Estimates, from a fitted model

Table. ML-estimated bulk modulus [GPa].
Sc6N5 is 190
Al0.16Zn2.04Fe0.68O4 is 150
Ta0.4Nb0.6 is 180
Ni2Mo3C0.2N0.8 [P4132] is 340
CdPbO3 is 140
Sc6Ge5 is 100
FeB12 is 230
Mg0.9Sr0.1H2SO5 is 51
CoTe (cobalt monotelluride) [No. 221] is 90
LiSc0.99Cr0.01SiO4 is 130
Nb0.42W0.58B2 is 320
Zn6Y is 80
Pb0.97Sr0.03Se is 52
ReScBa2O6 is 170
Zr3P is 130
SnZnSm3Sb3P2 is 72
PtCoCr is 210
Fe5Pb3 is 65
Nb3VSe5 is 100
VCeSe4 is 49
TeP2O6 is 36
Zn2SrNaF7 is 62
MnGa6 is 77
Zr2CeGe2 is 90